These calculated values have been blurred a little, so none is exact

zinc-blende indium phosphide, Mg–vacancy pair moving on the In sublattice, net charge -4 by approximate r²SCAN (remark: The guest and the vacancy have formal charges of one sign, so they may repel, and be kept together only by the definition; In r2SCAN a form with the empty site further from the guest, or the host further rearranged, lies up to 0.2 eV below the lowest compact form) => migration barrier for 3D diffusion 1.73 eV
zinc-blende gallium arsenide, Zr interstitial migration, doubly positive, unpaired electrons: 2 by approximate HSE06 (remark: The search reached its limit of time before it had tried every likely hop, so a lower path is likelier than usual; If the spin changes on the way, to 0 unpaired electrons, the barrier in r2SCAN could be as low as 1.20 eV; If the spin changes on the way, to 0 unpaired electrons, the barrier in HSE06 could be as low as 1.32 eV) => migration barrier for 3D diffusion 1.5 eV
zircon-type ZrSiO4, Sb interstitial migration, singly negative by approximate r²SCAN => migration barrier along [0 0 1] 0.23 eV
rhombohedral LAO, Sb interstitial migration, triply positive by approximate r²SCAN => migration barrier for 3D diffusion 1.68 eV
α-quartz germania, Ti interstitial migration, doubly positive by approximate HSE06 (remark: At the highest saddle the closed shell isn't the lowest electronic state) => migration barrier for 3D diffusion 1.61 eV
MgO (Fm-3m), C migration by the vacancy mechanism, rock-salt, on O's site, paired with a vacancy of O, charge -2 by approximate HSE06 => migration barrier for 3D diffusion 4.69 eV